Estimates for ideal, clean interfaces

## CaF2-type NiSi₂ (111) deposited on H-phase Ti₂AlN (0001)
ML-estimated r2SCAN+rVV10 results
work of separation (WoS): 4.09 J m-2

## monoclinic Pd₇Se₂ (001) deposited on ilmenite-type CaSnO₃ (101̄4)
ML-estimated r2SCAN+rVV10 results
remark: this method failed a lab check: work of separation
work of separation (WoS): 1.03 J m-2

## orthorhombic Pd₇Se₄ (010) deposited on tetragonal PrOI (001)
ML-estimated r2SCAN+rVV10 results
remark: this method failed a lab check: work of separation
work of separation (WoS): 0.4 J m-2

## orthorhombic Cu₃Sn (100) deposited on hexagonal Tc (101̄0)
ML-estimated r2SCAN+rVV10 results
work of separation (WoS): 3.51 J m-2

## MAX-phase Ti₂GaN (101̄0) deposited on MgCu2-type YPt₂ (110)
ML-estimated r2SCAN+rVV10 results
work of separation (WoS): 2.11 J m-2

## cubic LiZn (111) deposited on tetragonal ZrS (001)
ML-estimated r2SCAN+rVV10 results
work of separation (WoS): 0.76 J m-2

## cubic RuS₂ (100) deposited on cubic SrTiO₃ (100)
ML-estimated r2SCAN+rVV10 results
work of separation (WoS): 0.93 J m-2

## rhombohedral LiPb (112̄0) deposited on tetragonal CuAl₂ (110)
ML-estimated r2SCAN+rVV10 results
work of separation (WoS): 1.31 J m-2

## cubic VH₂ (110) deposited on tetragonal SnF₄ (001)
ML-estimated r2SCAN+rVV10 results
remark: this method failed a lab check: work of separation
work of separation (WoS): 1.74 J m-2

## Pna21 ZnGeN2(010) on Pmc21 InGaN2(010) [wurtzite (10-10)]
ML-estimated r2SCAN+rVV10 results
work of separation (WoS): 2.11 J m-2

## P63/mmc Nd(0001) on P6/mmm BaAg5(11-21)
ML-estimated r2SCAN+rVV10 results
work of separation (WoS): 1.83 J m-2

## P42/mnm Ti2N(110) on P63mc CdSe(10-10)
ML-estimated r2SCAN+rVV10 results
remark: this method failed a lab check: work of separation
work of separation (WoS): 2.47 J m-2

## Fe2P-type Pd₂Si (0001) deposited on trigonal SnS₂ (0001)
ML-estimated r2SCAN+rVV10 results
remark: this method failed a lab check: work of separation
work of separation (WoS): 1.11 J m-2

## hexagonal Hf (0001) deposited on face-centered cubic Pt (100)
ML-estimated r2SCAN+rVV10 results
work of separation (WoS): 6.93 J m-2

## Fm-3m VN(100) on P21/c Co2Al9(001)
ML-estimated r2SCAN+rVV10 results
work of separation (WoS): 2.14 J m-2

## cubic LaRu₂ (100) deposited on orthorhombic FeP₂ (101)
ML-estimated r2SCAN+rVV10 results
remark: this method failed a lab check: work of separation
work of separation (WoS): 3.82 J m-2

## orthorhombic Ir₂Si (001) deposited on orthorhombic LaRh (010)
ML-estimated r2SCAN+rVV10 results
work of separation (WoS): 3.24 J m-2

## FeSi-type PdGa (111) deposited on cubic LaPb₃ (100)
ML-estimated r2SCAN+rVV10 results
work of separation (WoS): 2.26 J m-2

## tetragonal Ni₃P (100) deposited on cubic ScPt (110)
ML-estimated r2SCAN+rVV10 results
work of separation (WoS): 3.12 J m-2

## orthorhombic ZrSi (010) deposited on rhombohedral Bi₂Te₃ (0001)
ML-estimated r2SCAN+rVV10 results
remark: this method failed a lab check: work of separation
work of separation (WoS): 0.59 J m-2

## Fm-3m Ag(111) on P-3m1 Ag2F(01-11)
ML-estimated r2SCAN+rVV10 results
work of separation (WoS): 1.65 J m-2

## rhombohedral AgScO₂ (112̄0) deposited on high-temperature BaGeO₃ (001)
ML-estimated r2SCAN+rVV10 results
work of separation (WoS): 0.97 J m-2

## cubic ScSe (100) deposited on tetragonal BaMoO₄ (001)
ML-estimated r2SCAN+rVV10 results
remark: this method failed a lab check: work of separation
work of separation (WoS): 1.22 J m-2

## P4/mmm FeNi(100) on P-3m1 Ta2C(10-10)
ML-estimated r2SCAN+rVV10 results
work of separation (WoS): 5.4 J m-2

## Au (001)/Sr-terminated SrVO₃ (001)
ML-estimated r2SCAN+rVV10 results
remark: this method has passed no lab check, and failed one on pairs that react
interfacial cleavage energy: 1.26 J m-2

## hexagonal CaP (101̄0) deposited on monoclinic Ta₂O₅ (100)
ML-estimated r2SCAN+rVV10 results
work of separation (WoS): 1.43 J m-2

## orthorhombic NbB (010) deposited on cubic Cs₂PtCl₆ (100)
ML-estimated r2SCAN+rVV10 results
remark: this method failed a lab check: work of separation
work of separation (WoS): 0.55 J m-2

## Be(0001) on Na2O(110) (antifluorite structure)
ML-estimated r2SCAN+rVV10 results
remark: this method failed a lab check: a work of adhesion's change between two substrates
interfacial cleavage energy: 1.44 J m-2

## I4/mmm TaNi2(112) on I-42d AgGaTe2(110)
ML-estimated r2SCAN+rVV10 results
remark: this method failed a lab check: work of separation
work of separation (WoS): 2.16 J m-2

## pyrochlore Bi₂Ir₂O₇ (110) deposited on cubic BaZrO₃ (110)
ML-estimated r2SCAN+rVV10 results
remark: this method failed a lab check: work of separation
work of separation (WoS): 1.83 J m-2

## inverse perovskite Ti₃AlN (110) deposited on cubic GaAs (110)
ML-estimated r2SCAN+rVV10 results
remark: this method failed a lab check: work of separation
work of separation (WoS): 3.33 J m-2

## cubic VH₂ (111) deposited on Mn5Si3-type Ti₅Si₃ (101̄0)
ML-estimated r2SCAN+rVV10 results
work of separation (WoS): 3.55 J m-2